Machine-learning estimates, not calculations

crystal, functional, remark, ideal work of separation [J m-2]
cubic Yb(100)/tetragonal Ba₂HfS₄(001), surrogate r2SCAN+rVV10, this method failed a lab check: work of separation, 0.79
cubic K₂PtCl₆(111)/hexagonal PbI₂(0001) [4H polytype], surrogate r2SCAN+rVV10, -, 0.17
hexagonal NiAs(101̄1)/tetragonal ZrO₂(001), surrogate r2SCAN+rVV10, this method failed a lab check: work of separation, 0.89
cubic Cs₂PtCl₆(110)/tetragonal HfO₂(100), surrogate r2SCAN+rVV10, -, 0.42